Machine-learning estimates, not calculations

crystal, method, remark, result
monoclinic CuAl(11-2)/cubic GeTe(100) interface, ML-predicted r2SCAN+rVV10, this method failed a lab check: work of separation, ideal work of separation (W_sep) 1.23 J/m2
orthorhombic NiGe(101)/monoclinic La2SiO5(100) interface, ML-predicted r2SCAN+rVV10, this method failed a lab check: work of separation, ideal work of separation (W_sep) 0.99 J/m2
hexagonal MoN(11-20)/tetragonal Mo2N(101) interface, ML-predicted r2SCAN+rVV10, -, ideal work of separation (W_sep) 4.63 J/m2
cubic ZnS(111)A/trigonal Ag2BaS2(0001) interface, ML-predicted r2SCAN+rVV10, -, ideal work of separation (W_sep) 0.65 J/m2
C2/m CuNbO3(110) on Fm-3m KCl(110), ML-predicted r2SCAN+rVV10, -, ideal work of separation (W_sep) 0.63 J/m2
rhombohedral LaAlO3(10-14)/cubic LuNiSb(110) interface, ML-predicted r2SCAN+rVV10, -, ideal work of separation (W_sep) 1.23 J/m2
Cmmm BiTi8O7(010) on Im-3m Fe(110), ML-predicted r2SCAN+rVV10, -, ideal work of separation (W_sep) 3.45 J/m2
Zn(0001)/La-ended La2SiO5(010), ML-predicted r2SCAN+rVV10, this method failed a lab check: a work of adhesion's change between two substrates, separation work 0.78 J/m2
Cu3Au-type VIr3(110)/monoclinic Ga2Se3(010) interface, ML-predicted r2SCAN+rVV10, this method failed a lab check: work of separation, ideal work of separation (W_sep) 2.5 J/m2
fcc Cu(110)/full-Heusler Co2FeSi(110) interface, ML-predicted r2SCAN+rVV10, -, ideal work of separation (W_sep) 3.54 J/m2
orthorhombic BaCu2S2(101)/InSe(0001) [P-6m2] interface, ML-predicted r2SCAN+rVV10, -, ideal work of separation (W_sep) 0.27 J/m2
rhombohedral MoS2(0001)/tetragonal Sr2ZnN2(110) interface, ML-predicted r2SCAN+rVV10, -, ideal work of separation (W_sep) 0.49 J/m2
P63/mmc AlTi4N3(0001) on I-42m Zr3GeO8(103), ML-predicted r2SCAN+rVV10, this method failed a lab check: work of separation, ideal work of separation (W_sep) 3.97 J/m2
CrSi2-type TaGe2(0001)/cubic ErNiSb(110) interface, ML-predicted r2SCAN+rVV10, this method failed a lab check: work of separation, ideal work of separation (W_sep) 2.51 J/m2
hexagonal LaZn5(10-10)/L12 ScRh3(100) interface, ML-predicted r2SCAN+rVV10, -, ideal work of separation (W_sep) 4.2 J/m2
orthorhombic PbO(100)/trigonal HfS2(0001) interface, ML-predicted r2SCAN+rVV10, -, ideal work of separation (W_sep) 0.29 J/m2
cubic Ge(111)/cubic Mg2Si(111) interface, ML-predicted r2SCAN+rVV10, -, ideal work of separation (W_sep) 1.27 J/m2
Fe(110) on CeO2(111) (fluorite structure), ML-predicted r2SCAN+rVV10, this method failed a lab check: a work of adhesion's change between two substrates, separation work 2.25 J/m2
Fm-3m PbS(100) on P63/mmc SrAgP(10-10), ML-predicted r2SCAN+rVV10, -, ideal work of separation (W_sep) 0.88 J/m2
hexagonal Ti3Se4(10-10)/hexagonal ZnO(10-10) interface, ML-predicted r2SCAN+rVV10, this method failed a lab check: work of separation, ideal work of separation (W_sep) 1.38 J/m2
orthorhombic FeB(210)/hexagonal Hf2S(0001) interface, ML-predicted r2SCAN+rVV10, -, ideal work of separation (W_sep) 4.18 J/m2
tetragonal Ta2Si(101)/face-centered cubic Pt(100) interface, ML-predicted r2SCAN+rVV10, -, ideal work of separation (W_sep) 5.56 J/m2
tetragonal Sr2Nb5O9(001)/cubic Ge(111) interface, ML-predicted r2SCAN+rVV10, this method failed a lab check: work of separation, ideal work of separation (W_sep) 1.44 J/m2
CuAu-I-type MnPt(110)/cubic AlP(110) interface, ML-predicted r2SCAN+rVV10, this method failed a lab check: work of separation, ideal work of separation (W_sep) 2.07 J/m2
tetragonal NbPd3(001)/cubic Yb(110) interface, ML-predicted r2SCAN+rVV10, -, ideal work of separation (W_sep) 2.56 J/m2
orthorhombic CaSnO3(100)/monoclinic SrNb2O6(010) interface, ML-predicted r2SCAN+rVV10, -, ideal work of separation (W_sep) 2.13 J/m2
hexagonal Pt2Si3(0001)/hexagonal Hf2S(0001) interface, ML-predicted r2SCAN+rVV10, -, ideal work of separation (W_sep) 3.99 J/m2
Fm-3m BaF2(110) on Fm-3m CeO2(110), ML-predicted r2SCAN+rVV10, -, ideal work of separation (W_sep) 0.75 J/m2
L12 ThRh3(100)/orthorhombic SrN6(011) interface, ML-predicted r2SCAN+rVV10, this method failed a lab check: work of separation, ideal work of separation (W_sep) 1.09 J/m2
AlB2-type ThNi2(10-10)/cubic BaMoO3(110) interface, ML-predicted r2SCAN+rVV10, -, ideal work of separation (W_sep) 2.32 J/m2
cubic PtAl(100)/rhombohedral TlErS2(0001) interface, ML-predicted r2SCAN+rVV10, this method failed a lab check: work of separation, ideal work of separation (W_sep) 0.49 J/m2
tetragonal CuAl2(211)/tetragonal Sn(100) interface, ML-predicted r2SCAN+rVV10, -, ideal work of separation (W_sep) 1.48 J/m2